Estimates for ideal, clean interfaces

According to ML-estimated r²SCAN+rVV10, TaNi3 (010) on top of Ni3C (01-12) has a W_sep of 5.3 J/m2.

At the ML-estimated r²SCAN+rVV10 level, W5Si3 (100) on top of TaAs (001) shows a W_sep of 4.7 J/m2.